Rough figures, taken from calculations and perturbed at random

formula  symmetry  system  functional  remark  result
4H-SiC  P63mc  Be on Si's site next to interstitial F  approximate HSE06  Be_Si–F_i can rearrange into a lower defect  charge-state transition level (1−/3−) referenced to the VBM 2.81 eV
monoclinic HfO2  P21/c  substitutional Sc impurity at the Hf site complexed with an O vacancy  approximate HSE06  -  charge-state transition level (0/1−) referenced to the VBM 4.35 eV
θ-Al2O3  -  Zn diffusing interstitially, charge state 0  approximate HSE06  -  energy barrier for migration along [0 1 0] 0.52 eV